# Learned estimates of DFT results for materials that may not exist

With ML-DFT-HSE06, we obtain for the (201) surface of Sr3ZrO5 [Pnma] (from the bulk band edges) an ionisation energy of 4.99 eV.